Machine-learning estimates, not calculations

When Bi on Si's site next to interstitial Cl in 4H-SiC is calculated with surrogate HSE06 (remark: shallow levels aren't counted), the +2/0 level relative to the VBM is 1.75 eV.